Wherever a method is named below, the value is a machine-learned estimate of what it would give, not a calculation or measurement. Some random noise has been added.

In the ML-predicted HSE06 description of the H interstitial adjacent to the Hf_i defect in SiGe, the neutral complex binding energy is about 1.78 eV.
The overall cluster binding energy (all species neutral, positive when more stable than the fully separated parts) for a cluster of two S and one Si substituted next to a vacancy in germanium, according to ML-predicted HSE06, is about 4.3 eV.
The neutral binding energy (referenced to the two isolated neutral defects, positive if pairing is favoured) for the Si_Ge substitutional defect and the Nb interstitial in adjacent positions in the Ge (Fd-3m) lattice, according to ML-predicted HSE06, is 0.4 eV.
For the interstitial detachment energy (cost of moving the added interstitial far from the cluster, all species neutral) for the Na interstitial attached to a vacancy with one Ge on neighbouring lattice sites in Si, the ML-predicted HSE06 value is 2.13 eV.
Applied to Zn at an interstitial site and the Ta_Ge substitutional defect on neighbouring sites in SiGe, ordered as zinc blende (the real alloy is random), ML-predicted HSE06 gives the defect binding energy (pair and separate parts all uncharged, positive means bound) as about 1.5 eV.
System: a complex of one Be atom in place of a host Si atom and Ti at an interstitial site at nearest-neighbour separation in silicon; functional: ML-predicted HSE06; pair stabilization energy (energy saved by combining two neutral defects into a neutral complex): 2.23 eV.
The value we adopt for the ML-predicted HSE06 neutral-pair binding energy of the first-neighbour pair formed by the Pd-on-Ge substitution and a single H atom replacing Ge in Ge (Fd-3m) is 1.4 eV.
In ML-predicted HSE06, the binding energy associated with the nearest-neighbour pair of the Ti-on-Ge substitution and a single W atom replacing Ge in germanium (remark: all defects neutral) is 1.3 eV.
Within ML-predicted HSE06, the neutral complex binding energy for substitutional Ca on the Ge site next to Ca on the Ge sublattice in SiGe (F-43m) comes to 2.09 eV.
The ML-predicted HSE06 number for the defect-defect binding energy of silicon containing Fe at an interstitial site and an interstitial Pt atom as nearest neighbours (remark: all defects neutral) is 1.3 eV.
The predicted defect-pair binding energy for one Ag atom in place of a host Si atom and the vanadium interstitial in adjacent positions in the SiGe lattice (remark: all defects neutral), using ML-predicted HSE06, is 1.6 eV.
Question: For a single AsV defect in Ge (Fd-3m) with the Mn_i defect attached, what is the trapping energy (energy released when the neutral cluster binds one more neutral interstitial) in ML-predicted HSE06? Answer: 3.9 eV.
